At the ML-r2SCAN meta-GGA level, Zr8Ge2C7 in P-3m1 shows a width of the energy range where the principal components of Re ε differ in sign of 0.000 eV. At the ML-r2SCAN+U level, SrLa3Mn4Be8O4 in P1 shows a lowest Drude plasma frequency of 0.65 eV. At the ML-r2SCAN meta-GGA level, Ba3Ga12Bi4Sb2O36 in P2_1/m (calculated at 300 K) shows a lattice component of thermal conductivity (κl) of 2.77 W/m-K. At the ML-r2SCAN meta-GGA level, the (100) surface of Ag2CdSiO4 in I-4 shows an ESS − EV (filled surface states) of 0.279 eV.